* Ti4IrRhY2 (space group Amm2, No. 38): ML-DFT (r2SCAN) unscreened intraband plasma energy 2.63 eV
* HfTiVRh (space group P4mm): ML-DFT (r2SCAN) unscreened intraband plasma energy 3.13 eV
* AlCo4Nb5 (space group P4/mmm, No. 123): ML-DFT (r2SCAN) unscreened intraband plasma energy 3.98 eV
* Ga4MgSc (space group Immm, No. 71): ML-DFT (r2SCAN) unscreened intraband plasma energy 5.25 eV
* InCo5BaP2 (space group P4/mmm, No. 123): ML-DFT (r2SCAN) unscreened intraband plasma energy 3.02 eV
* SrMgInBi3 (space group P21/m): ML-r²SCAN+rVV10 unscreened intraband plasma energy 3.20 eV
* Pd19Ni8La7 (space group I4mm, No. 107): ML-DFT (r2SCAN) unscreened intraband plasma energy 2.24 eV
* W2Y (space group P-3m1, No. 164): ML-DFT (r2SCAN) unscreened intraband plasma energy 4.31 eV